Estimated by a model fitted to DFT

Crystal	Symmetry	System	Functional	Remark	Result
HfO2	Pca21	In on Hf's site next to interstitial Cr	ML-estimated HSE06	shallow levels aren't counted	(−2/−1) level relative to the valence band maximum 5.13 eV
diamond cubic Si	-	(Se_Si–Fe_i) defect complex	ML-HSE06	shallow levels aren't counted	(0/+1) level relative to the valence band maximum 0.76 eV
zircon-type ZrSiO4	-	(Ni_Si–Ti_Zr) defect complex	ML-HSE06	shallow levels aren't counted	(−3/−2) level relative to the valence band maximum 4.73 eV
wurtzite BeO	P6_3mc, No. 186	(Zr_Be–Fe_i) defect complex	surrogate HSE06	shallow levels aren't counted	(−1/0) level relative to the valence band maximum 8.03 eV
monoclinic ZrO2	-	(Va_Zr–Va_Zr) defect complex	ML-predicted HSE06	shallow levels aren't counted	(−2/−1) level relative to the valence band maximum 1.79 eV
HfZrO4	Pc	Sr on Hf's site next to interstitial C, an ordered alloy	estimated HSE06	shallow levels aren't counted	(+2/+3) level relative to the valence band maximum 0.32 eV
BN	F-43m	C on N's site next to Cd on B's site	ML-estimated HSE06	shallow levels aren't counted	(+1/+2) level relative to the valence band maximum 0.47 eV
cubic Y2O3	-	(Ca_Y–Sr_Y) defect complex	ML-estimated HSE06	shallow levels aren't counted	(−1/0) level relative to the valence band maximum 0.96 eV